Machine-learning estimates, not calculations

crystal & theory & remark & result \\
\hline
CuZn(110) on IrO2(110) (rutile structure) & estimated r²SCAN+rVV10 & this method has passed no lab check, and failed one on pairs that react & ideal work of separation (W$_{sep}$) 2.47 J/m^2 \\
I4/mcm V5Si3(110) on F-43m TbNiSb(110) & estimated r²SCAN+rVV10 & this method failed a lab check: work of separation & separation work 2.94 J/m^2 \\
Pm-3m LaPb$_3$(110)/F-43m ScPdSb(110) & estimated r²SCAN+rVV10 & this method failed a lab check: work of separation & separation work 1.53 J/m^2 \\
Fd-3m NdMg$_2$(111)/Pnnm InS(101) & estimated r²SCAN+rVV10 & this method failed a lab check: work of separation & separation work 2.23 J/m^2 \\
Pnma PdGe(101)/Cmce LaOS(110) & estimated r²SCAN+rVV10 & this method failed a lab check: work of separation & separation work 0.9 J/m^2 \\
Fm-3m LaSb(100)/Pnna GeAsSe(001) & estimated r²SCAN+rVV10 & this method failed a lab check: work of separation & separation work 0.43 J/m^2 \\
P-3m1 Ni2In3(10-10) on Fd-3m HfMo2(110) & estimated r²SCAN+rVV10 & - & separation work 3.67 J/m^2 \\
P-6m2 NbN(10-10)/Pnnm CuSe$_2$(101) & estimated r²SCAN+rVV10 & - & separation work 0.46 J/m^2 \\
P6/mmm ScB$_2$(0001)/I4/mmm NbPd$_3$(112) & estimated r²SCAN+rVV10 & - & separation work 4.84 J/m^2 \\
P6$_3$/mmc Mg(10-10)/I4/mmm TiH$_2$(101) & estimated r²SCAN+rVV10 & - & separation work 1.66 J/m^2 \\
Pm-3m KMgF3(100) on Aem2 Bi2TeO5(100) & estimated r²SCAN+rVV10 & - & separation work 0.73 J/m^2 \\
Im-3m Fe(100) on Fd-3m ZnGa2O4(110) & estimated r²SCAN+rVV10 & this method failed a lab check: work of separation & separation work 1.8 J/m^2 \\
Ccce AuSn4(010) on I4/mcm Hf2Si(001) & estimated r²SCAN+rVV10 & - & separation work 3.21 J/m^2 \\
La(111) bonded to rutile-type IrO$_2$(110) & estimated r²SCAN+rVV10 & this method has passed no lab check, and failed one on pairs that react & ideal work of separation (W$_{sep}$) 5.07 J/m^2 \\
P42/mnm Ti2N(111) on I4/mmm Cs2HgO2(110) & estimated r²SCAN+rVV10 & this method failed a lab check: work of separation & separation work 3.17 J/m^2 \\
Pm-3m Sr$_3$BiN(110)/I-4 Cu$_2$ZnSnS$_4$(100) & estimated r²SCAN+rVV10 & - & separation work 1.13 J/m^2 \\